Output of a DFT surrogate for real and hypothetical materials

| crystal | symmetry | case | method | remark | result |
|---|---|---|---|---|---|
| Ag3InSe4 | I-42m | - | ML-r2SCAN meta-GGA | - | bulk resistivity at room temperature 81 micro-ohm cm |
| Li2Ti2O5 | Ccc2, #37 | - | ML-r2SCAN meta-GGA | - | shear modulus G 55 GPa |
| CuBS2 | I-42d | temperature: 300 | ML-r2SCAN meta-GGA | - | average LTC at 300 K excluding isotope scattering, from r2SCAN Boltzmann transport calculations 11.7 W/mK |
| Fe6Au2Al | C2/m | (11-2) surface | ML-r2SCAN meta-GGA | - | WF 4.72 eV |
| Ag5Al6O12 | P-62m | (10-10) surface | ML-r2SCAN meta-GGA | - | E_surf 1.06 J m-2 |
| LiI(100)/RuSb2(010) junction, coincidence cell 2 | - | - | ML-r²SCAN+rVV10 with HSE06 band edges | - | valence-band edge of LiI above that of RuSb2 -1.31 eV |
| glassy W0.77Zr0.18Al0.05O1.151N1.063 | - | - | ML-r²SCAN+rVV10 | a learned potential made the glass | density 7.51 g/cm³ |
| WO3(001)/Bi2GeO5(100) interface | - | - | ML-r²SCAN+rVV10 | this method failed a lab check | W_sep 0.88 J m-2 |